Surrogate-model predictions

| formula | functional | remark | work of separation [J/m²] |
|---|---|---|---|
| ZnSnAs₂(110) (I4̄2d) with a SrHg(100) (Pm3̄m) overlayer | estimated r²SCAN+rVV10 | this method failed a lab check: work of separation | 1.62 |
| Pnma Sr3GeO(010) on R-3c AlF3(01-12) | estimated r²SCAN+rVV10 | - | 1.55 |
| Pt(111) (Fm3̄m) with a TiSi(001) (Pnma) overlayer | estimated r²SCAN+rVV10 | - | 4.8 |
| Cr₂AlC(0001) (P6₃/mmc) with an Er(101̄0) (P6₃/mmc) overlayer | estimated r²SCAN+rVV10 | - | 3.53 |
| Fd-3m MgRh2O4(110) on P42/mnm MgH2(100) | estimated r²SCAN+rVV10 | - | 2.78 |
| MgTe(112̄0) (P6₃mc) with an YGa₂(112̄0) (P6/mmm) overlayer | estimated r²SCAN+rVV10 | this method failed a lab check: work of separation | 0.88 |
| FeAs₂(010) (Pnnm) with a TaNi₃(010) (Pmmn) overlayer | estimated r²SCAN+rVV10 | this method failed a lab check: work of separation | 3.17 |
| NiAl(110) (Pm3̄m) with a FeNi(001) (P4/mmm) overlayer | estimated r²SCAN+rVV10 | - | 3.68 |
| CoGe₂(201) (Cmce) with a VIr₃(100) (Pm3̄m) overlayer | estimated r²SCAN+rVV10 | - | 4.64 |
| YSi₂(101̄0) (P6/mmm) with a SrTl(100) (Pm3̄m) overlayer | estimated r²SCAN+rVV10 | - | 1.73 |
| ZrSiS(001) (P4/nmm) with a Co₂B(211) (I4/mcm) overlayer | estimated r²SCAN+rVV10 | - | 1.46 |
| P63/mmc PdTe(0001) on Pm-3m TbHg(110) | estimated r²SCAN+rVV10 | - | 2.4 |
| SrCaSn(100) (Pnma) with a SrSb₂O₆(112̄0) (P3̄1m) overlayer | estimated r²SCAN+rVV10 | - | 2.08 |
| P4/mmm MnPt(101) on Pm-3m Ti3InN(100) | estimated r²SCAN+rVV10 | - | 3.53 |
| Pt₂Si₃(0001) (P6₃/mmc) with an Ir₂Si(001) (Pnma) overlayer | estimated r²SCAN+rVV10 | - | 3.51 |
| P6422 TaSi2(0001) on P4/nmm LaCuOS(001) | estimated r²SCAN+rVV10 | this method failed a lab check: work of separation | 2.25 |
| HfO₂(100) (P4₂/nmc) with a GdNbO₄(010) (C2/c) overlayer | estimated r²SCAN+rVV10 | - | 1.61 |
| Im-3m Cr(111) on P42/nmc ZrO2(101) | estimated r²SCAN+rVV10 | this method failed a lab check: work of separation | 1.71 |
| TiGa₃(101) (I4/mmm) with a Bi₂Ru₂O₇(111) (Fd3̄m) overlayer | estimated r²SCAN+rVV10 | - | 2.59 |
| ScTaO₄(010) (P2/c) with a Ge₂Sb₂Te₅(0001) (P3̄m1) overlayer | estimated r²SCAN+rVV10 | - | 0.33 |
| CdAs₂(110) (I4₁22) with a Cr₂AlC(0001) (P6₃/mmc) overlayer | estimated r²SCAN+rVV10 | this method failed a lab check: work of separation | 3.01 |
| R-3m SrSn2As2(0001) on Pnnm PtGe2(110) | estimated r²SCAN+rVV10 | - | 0.66 |
| MoTe₂(0001) (P6₃/mmc) with a PtSi(100) (Pnma) overlayer | estimated r²SCAN+rVV10 | this method failed a lab check: work of separation | 0.63 |
| Fm-3m Ba2MgWO6(100) on R3m ZrCl2(0001) | estimated r²SCAN+rVV10 | - | 0.34 |